Estimated by a model fitted to DFT

Calculations on R-3m Ti8C5(01-12) on Pnma Cr3C2(001) with estimated r²SCAN+rVV10 yield a work of interfacial separation of 4 J m-2.
Calculations on I4/mcm pentavanadium trisilicide (110)/Pm-3m TmMg(110) with estimated r²SCAN+rVV10 yield a work of interfacial separation of 3.1 J m-2.